Estimated by a model fitted to DFT

Cu3Au(111) [Pm-3m]/ZrRu(110) [Pm-3m] was studied in surrogate r2SCAN+rVV10, where its interface separation energy equals 3.7 J/m^2.
Fe3Al(110) [Fm-3m]/LaCu2(10-11) [P6/mmm] was studied in surrogate r2SCAN+rVV10, where its interface separation energy equals 2.6 J/m^2.
Within surrogate r2SCAN+rVV10, Y(0001) deposited on RuB2(210) (remark: this method has passed no lab check, and failed one on pairs that react) is found to have a work of interfacial separation per unit area of 3.6 J/m^2.
F-43m TaRuSb(110) on Fd-3m Ca2Ta2O7(110) was studied in surrogate r2SCAN+rVV10, where its interface separation energy equals 1.2 J/m^2.
Within surrogate r2SCAN+rVV10, TiIr3(110) [Pm-3m]/Y2Si2O7(110) [C2/m] (remark: this method failed a lab check: work of separation) is found to have an interface separation energy of 1.4 J/m^2.
Within surrogate r2SCAN+rVV10, V(110) [Im-3m]/BaTiO3(100) [P4mm] (remark: this method failed a lab check: work of separation) is found to have an interface separation energy of 3.3 J/m^2.
Te2O5(100) [P21]/RbHoS2(11-20) [R-3m] was studied in surrogate r2SCAN+rVV10, where its interface separation energy equals 1.2 J/m^2.
Within surrogate r2SCAN+rVV10, CdS(110) [F-43m]/BeO(10-10) [P63mc] is found to have an interface separation energy of 0.4 J/m^2.
Al(110) [Fm-3m]/SrZrO3(100) [Pm-3m] was studied in surrogate r2SCAN+rVV10 (remark: this method failed a lab check: work of separation), where its interface separation energy equals 1.8 J/m^2.
I41/amd TiO2(112) on Pnma Sr2Sn(001) was studied in surrogate r2SCAN+rVV10, where its interface separation energy equals 1.1 J/m^2.
Within surrogate r2SCAN+rVV10, P213 PdGa(100) on Im-3m Nb(110) is found to have an interface separation energy of 3.3 J/m^2.
Within surrogate r2SCAN+rVV10, P6/mmm ThNi2(10-10) on P-3m1 SrZn2P2(10-11) (remark: this method failed a lab check: work of separation) is found to have an interface separation energy of 2.1 J/m^2.
Within surrogate r2SCAN+rVV10, Pd(100) [Fm-3m]/CoGa(110) [Pm-3m] is found to have an interface separation energy of 3.9 J/m^2.
Ti2C(111) [Fd-3m]/ScB2(0001) [P6/mmm] was studied in surrogate r2SCAN+rVV10, where its interface separation energy equals 8.6 J/m^2.
Within surrogate r2SCAN+rVV10, Ta2N(11-2-1) [P-31m]/GeO2(100) [P42/mnm] (remark: this method failed a lab check: work of separation) is found to have an interface separation energy of 3.3 J/m^2.
Within surrogate r2SCAN+rVV10, Y3TaO7(110) [C2221]/CaZnF4(112) [I41/a] is found to have an interface separation energy of 2 J/m^2.
Within surrogate r2SCAN+rVV10, Ba(110) deposited on B-terminated Ta2B(001) (remark: this method has passed no lab check, and failed one on pairs that react) is found to have a work of interfacial separation per unit area of 2.2 J/m^2.
Ir(111) deposited on Ti2N(101) was studied in surrogate r2SCAN+rVV10 (remark: this method has passed no lab check, and failed one on pairs that react), where its work of interfacial separation per unit area equals 4.3 J/m^2.
Al(110) [Fm-3m]/CdSnP2(100) [I-42d] was studied in surrogate r2SCAN+rVV10 (remark: this method failed a lab check: work of separation), where its interface separation energy equals 1.2 J/m^2.
Within surrogate r2SCAN+rVV10, LaTe(100) [Fm-3m]/TaS2(0001) [P63/mmc] is found to have an interface separation energy of 1.9 J/m^2.
Within surrogate r2SCAN+rVV10, Ru7B3(11-20) [P63mc]/SnO2(100) [P42/mnm] (remark: this method failed a lab check: work of separation) is found to have an interface separation energy of 2.6 J/m^2.
P63/mmc Be(0001) on R3m InSe(0001) was studied in surrogate r2SCAN+rVV10 (remark: this method failed a lab check: work of separation), where its interface separation energy equals 0.2 J/m^2.
Within surrogate r2SCAN+rVV10, WC(10-11) [P-6m2]/Zr2Se(010) [Pnnm] is found to have an interface separation energy of 3.7 J/m^2.
Pm-3m SrHg(110) on Cmcm ScGe2(021) was studied in surrogate r2SCAN+rVV10, where its interface separation energy equals 1.8 J/m^2.